{"formula": "Mg2Ba2TaN5", "sg": "P21", "xc": "ML-r²SCAN", "magnetization M [μ_B/atom]": 0.000}
{"formula": "Ag8Au(BC4N4)7(CN)4", "sg": "P1", "xc": "ML-r²SCAN", "magnetization M [μ_B/atom]": 0.001}
{"formula": "TiV2Ca3Ge4", "sg": "Amm2", "xc": "ML-r²SCAN", "magnetization M [μ_B/atom]": 0.001}
{"formula": "Ac3Sc2AsS6", "sg": "Cmc21", "xc": "ML-r2SCAN+rVV10", "magnetization M [μ_B/atom]": 0.000}
{"formula": "Mg13Cd4In2Br18", "sg": "Pmm2", "xc": "ML-r²SCAN", "magnetization M [μ_B/atom]": 0.000}
{"formula": "NaYMg2GaSi", "sg": "Fmmm", "xc": "ML-r2SCAN+rVV10", "magnetization M [μ_B/atom]": 0.000}
{"formula": "MoRh2Pb3O13", "sg": "Pc", "xc": "ML-r2SCAN+rVV10", "magnetization M [μ_B/atom]": 0.002}
{"formula": "AlZn6Fe3Co5Ir", "sg": "Cm", "xc": "ML-r²SCAN", "magnetization M [μ_B/atom]": 0.982}
{"formula": "Cs5GeO3(NH)(NH2)", "sg": "Pc", "xc": "ML-r²SCAN", "magnetization M [μ_B/atom]": 0.000}
{"formula": "Tb2MgGe2", "sg": "P4/mbm", "xc": "ML-PBEsol", "remark": "4f moments left out", "magnetization M [μ_B/atom]": 0.000}
{"formula": "Er2FeMg3", "sg": "Cm", "xc": "ML-r2SCAN+rVV10", "remark": "4f moments left out", "magnetization M [μ_B/atom]": 0.001}
{"formula": "K2Sn(NH2)6", "sg": "R-3", "xc": "ML-r²SCAN", "magnetization M [μ_B/atom]": 0.000}